A fitted model's guesses for materials that may not exist

1. Y6Sn2AlTe3 (C2/m): ML-r2SCAN+rVV10 Poisson's ratio σ 0.266
2. Sn$_2$Pt$_5$ (P4/mmm): ML-DFT (r2SCAN) Poisson's ratio σ 0.350